Compound  Symmetry  Method  Square of the maximum thickness-mode electromechanical coupling factor [%]
MgIn2SnN4  #121  ML-r²SCAN  1.72
Ag2HgGeS4  #7  ML-r²SCAN  2.50
Mg2Zn2Si3GeAs8  #82  ML-r²SCAN  0.00
NdYZn2As2O2  #99  ML-r²SCAN  4.26
BP  P63mc  ML-r2SCAN+rVV10 and r2SCAN  0.23
Na3Sr3GaAs4  #186  ML-r2SCAN+rVV10 and r2SCAN  1.42
ordered Ga0.75Al0.25N  #8  ML-r²SCAN  2.29
Ga2S3  Cc  ML-r2SCAN+rVV10 and r2SCAN  0.77